Cmc21 K2Se3(100) on P3221 SiO2(10-10) by ML-r2SCAN+rVV10 with HSE06 band edges => band offset VBM(K2Se3) − VBM(SiO2) 3.98 eV
Ba3Sr9Sc8As16 in Pccm by ML-DD-r2SCANH with spin-orbit coupling => predicted band-gap energy 1.26 eV
stack with a mixed oxide of silver (50%) and phosphorus (50%) between amorphous SiO2 and amorphous HfO2 by ML-DFT (r2SCAN) (remark: a learned potential made the glass; this method failed a lab check; the HfO2 is largely crystalline) => threshold voltage shift -0.855 V
WN/AlP(001) Schottky junction by ML-r2SCAN with HSE06 band edges (remark: this method failed a lab check) => n-type Schottky barrier height 0.57 eV
RbLi6IrO6 in Pccm by ML-r2SCAN and HSE06 => static k value 10.3
MoBiO(PO4) in P-1, at 300 K by ML-DFT (r2SCAN) => lattice thermal conductivity without isotope scattering 3.6 W m-1 K-1
LaVCu2 in P63/mmc, (0001) surface by ML-RPBE => RPBE adsorption energy of H -0.66 eV
melt-quenched amorphous As–Se (72 at.% As and 28 at.% Se) by ML-r2SCAN+rVV10 (remark: a learned potential made the glass) => modulus of elasticity in tension 20.8 GPa
LaH2 on H-terminated diamond(001) by ML-DFT (r2SCAN) => interfacial energy σ 1.01 J m-2
(10-10) hexagonal Th5Pb3Ge surface in P63/mcm by ML-RPBE => RPBE adsorption energy of Cl -2.26 eV
In0.5Ga0.5As0.1875P0.8125/MgSe0.8125S0.1875 heterojunction, strained to InP (001) by ML-HSE06+SOC (remark: this method failed a lab check) => band offset VBM(In0.5Ga0.5As0.1875P0.8125) − VBM(MgS0.1875Se0.8125) 1.61 eV
melt-quenched amorphous Co–Si–B (30 at.% Co, 53 at.% Si and 17 at.% B) by ML-DFT (r2SCAN) (remark: a learned potential made the glass; the modulus is about 15% above a fully relaxed glass's) => modulus of elasticity in tension 155 GPa